Rough figures, taken from calculations and perturbed at random.

For a system consisting of Li at the Mg position neighboring B at the Mg position (Li(Mg)–B(Mg)) in rock-salt magnesium oxide, the approximate HSE06 hybrid DFT association energy (energy cost of separating the pair) for neutral defects is 6.20 eV.
With the approximate HSE06 hybrid DFT functional, the association energy (energy cost of separating the pair) for neutral defects for F at the O position neighboring Al at the Ga position (F(O)–Al(Ga)) in beta-gallium(III) oxide works out to 0.33 eV.
As for a H interstitial defect neighboring Sn at the Zn position (H(i)–Sn(Zn)) in wurtzite zinc oxide, the association energy (energy cost of separating the pair) for neutral defects with approximate HSE06 hybrid DFT comes out at about 0.5 eV.
At the approximate HSE06 hybrid DFT level, the association energy (energy cost of separating the pair) for neutral defects for Zn at the In position neighboring Sn at the In position (Zn(In)–Sn(In)) in zinc-blende indium phosphide (F-43m) is about 2.23 eV.
If you need the association energy (energy cost of separating the pair) for neutral defects for Ta at the Hf position neighboring La at the Zr position (Ta(Hf)–La(Zr)) in monoclinic ordered Hf0.5Zr0.5O2 (Pc, alloy in an ordered configuration), approximate HSE06 hybrid DFT gives about 3.5 eV.
If approximate HSE06 hybrid DFT is used for Na at the Zn position neighboring Cl at the S position (Na(Zn)–Cl(S)) in zinc-blende ZnS (F-43m), the resulting association energy (energy cost of separating the pair) for neutral defects is about 3.96 eV.
Approximate HSE06 hybrid DFT puts the association energy (energy cost of separating the pair) for neutral defects for a H interstitial defect neighboring C at the O position (H(i)–C(O)) in monoclinic gallium(III) oxide at 1.52 eV.
Going by approximate HSE06 hybrid DFT, the association energy (energy cost of separating the pair) for neutral defects for Al on B's site next to Mg on B's site in h-BN (P63/mmc) (remark: Al_B–Mg_B(0) has rearranged away from the named sites) should be 0.42 eV.
Property: association energy (energy cost of separating the pair) for neutral defects; system: a vacant O site neighboring a vacant Al site (Va(O)–Va(Al)) in theta-aluminum oxide; approximate HSE06 hybrid DFT value: 7.52 eV.
The value we adopt for the approximate HSE06 hybrid DFT association energy (energy cost of separating the pair) for neutral defects of Te at the As position neighboring Si at the Ga position (Te(As)–Si(Ga)) in CuAu-I ordered In0.5Ga0.5As (P-4m2, alloy in an ordered configuration) is -0.44 eV.
System: Si on As's site next to a vacancy of B in cubic BAs (F-43m); functional: approximate HSE06 hybrid DFT; association energy (energy cost of separating the pair) for neutral defects: 0.82 eV.
The approximate HSE06 hybrid DFT prediction for the association energy (energy cost of separating the pair) for neutral defects of a H interstitial defect neighboring a vacant Ti site (H(i)–Va(Ti)) in rutile titanium dioxide (P42/mnm) (remark: sensitive to the host's soft mode; the host may rearrange around v_Ti–H_i(0); the host may rearrange around v_Ti(0)) is 2.17 eV.
With the approximate HSE06 hybrid DFT functional, the association energy (energy cost of separating the pair) for neutral defects for Ga at the Mg position neighboring F at the O position (Ga(Mg)–F(O)) in rock-salt magnesium oxide works out to 2.48 eV.
With exchange and correlation described by approximate HSE06 hybrid DFT, the association energy (energy cost of separating the pair) for neutral defects for F at the O position neighboring Ca at the Hf position (F(O)–Ca(Hf)) in monoclinic hafnia (P21/c) (remark: the host may rearrange around Ca_Hf(0)) is 4.57 eV.
When Bi on Si's site next to interstitial H in diamond cubic Si (Fd-3m) is treated with approximate HSE06 hybrid DFT, the association energy (energy cost of separating the pair) for neutral defects is about 1.27 eV.
The short answer is that the approximate HSE06 hybrid DFT association energy (energy cost of separating the pair) for neutral defects for C at the O position neighboring C at the Al position (C(O)–C(Al)) in alpha-aluminum oxide (remark: a level of C_Al–C_O may be missing) is about 5.08 eV.
